ML estimates for possibly hypothetical materials (not first-principles results)

Crystal & Space group & Case & Theory & Remark & Result \\
\hline
C4H7NO4 & P21 & (001) surface & ML-r2SCAN+rVV10 & - & ionization energy 6.20 eV \\
AuZnBi & R-3m & - & ML-DFT-r2SCAN & without LO-TO splitting & highest zone-center phonon 146 cm⁻¹ \\